The point defect Li_Mg in MgSeO₄ (magnesium selenate) in Cmcm, #63 was studied in ML-r²SCAN with HSE06 band edges (remark: further charges may be stable), where its transition level ε(−1/0) measured from the VBM equals 1.65 eV.
The point defect Va_Sn in MgSn₂O₅ in Cmcm, #63 was studied in ML-HSE06 (remark: further charges may be stable), where its transition level ε(−1/0) measured from the VBM equals 2.28 eV.
The point defect Co_Ga in ZnGa₃ON₃ in P1, #1 was studied in ML-r²SCAN with HSE06 band edges (remark: further charges may be stable), where its transition level ε(−1/0) measured from the VBM equals 1.85 eV.
Within ML-r²SCAN with HSE06 band edges, As on Na's site in NaZnAs in Pnma (remark: further charges may be stable) is found to have a transition level ε(−1/0) measured from the VBM of 0.80 eV.